Predictions of a model fitted to DFT for real and hypothetical materials (not simulated directly):

ML-r2SCAN+rVV10 predicts that PtSe2 monolayer contacted by NiTe2 has a W_ad (unrelaxed) of 0.32 J m⁻².
ML-r2SCAN+rVV10 gives α-In2Se3 monolayer (tetrahedral In down) contacted by IrO2(110) a W_ad (unrelaxed) of 1.08 J m⁻².
ML-r2SCAN+rVV10 gives PtS2 monolayer contacted by ZrSiSe a W_ad (unrelaxed) of 0.28 J m⁻².
ML-r2SCAN+rVV10 gives PtS2 monolayer contacted by Mo(100) a W_ad (unrelaxed) of 4.59 J m⁻².
ML-r2SCAN+rVV10 gives monolayer PtS2 on Nb(100) a W_ad (unrelaxed) of 6.28 J m⁻².
ML-r2SCAN+rVV10 predicts that MoSSe monolayer (Se side down) contacted by ZrSiSe has a W_ad (unrelaxed) of 0.30 J m⁻².
ML-r2SCAN+rVV10 predicts that monolayer ZrNCl on TiN(110) has a W_ad (unrelaxed) of 1.18 J m⁻².
ML-r2SCAN+rVV10 gives WSe2 monolayer contacted by Td-MoTe2 a W_ad (unrelaxed) of 0.27 J m⁻².
ML-r2SCAN+rVV10 predicts that ZrSe2 monolayer contacted by Ir(100) has a W_ad (unrelaxed) of 1.80 J m⁻².
ML-r2SCAN+rVV10 gives WSe2 monolayer contacted by NiTe2 a W_ad (unrelaxed) of 0.30 J m⁻².
ML-r2SCAN+rVV10 predicts that arsenene monolayer contacted by Pt(110) has a W_ad (unrelaxed) of 2.74 J m⁻².
ML-r2SCAN+rVV10 gives HfS2 monolayer contacted by PdBi2 a W_ad (unrelaxed) of 0.41 J m⁻².